{"compound": "NaCu(ClO3)3", "space_group": "P-1", "method": "ML-HSE06 hybrid DFT", "predicted E_gap [eV]": 3.84}
{"compound": "MnSn2CoO8", "space_group": "Cmmm", "method": "ML-HSE06 hybrid DFT", "predicted E_gap [eV]": 1.01}
{"compound": "Ag₂MgCl₄", "space_group": "Imma, no. 74", "method": "ML-evGW0", "predicted E_gap [eV]": 4.89}
{"compound": "Ga(SO₄)F", "space_group": "C2/c, no. 15", "method": "ML-HSE06 hybrid DFT", "predicted E_gap [eV]": 6.55}
{"compound": "LiPSe₂", "space_group": "I-4, no. 82", "method": "ML-HSE06 hybrid DFT", "predicted E_gap [eV]": 2.00}
{"compound": "Y8AgTe2As3Se6", "space_group": "P2/m", "method": "ML-HSE06 hybrid DFT", "predicted E_gap [eV]": 0.61}
{"compound": "Ca₆TaNiBiO₅", "space_group": "P4mm, no. 99", "method": "ML-HSE06 hybrid DFT", "predicted E_gap [eV]": 0.00}
{"compound": "ZnGa₄As₂S₁₂", "space_group": "P2₁/c, no. 14", "method": "ML-HSE06 hybrid DFT", "predicted E_gap [eV]": 2.71}
{"compound": "Zn₂Ge₄Se₆O₂₇", "space_group": "P-1, no. 2", "method": "ML-HSE06 hybrid DFT", "predicted E_gap [eV]": 4.27}
{"compound": "NaHg₂VBr₈", "space_group": "P-1, no. 2", "method": "ML-HSE06 hybrid DFT", "predicted E_gap [eV]": 2.57}
{"compound": "C₂H₁₀Ga₂Sn₄N₂O₁₂", "space_group": "P-1, no. 2", "method": "ML-HSE06 hybrid DFT", "predicted E_gap [eV]": 4.02}
{"compound": "Ba₄GeH₁₀", "space_group": "P-3m1, no. 164", "method": "ML-HSE06 hybrid DFT", "predicted E_gap [eV]": 1.70}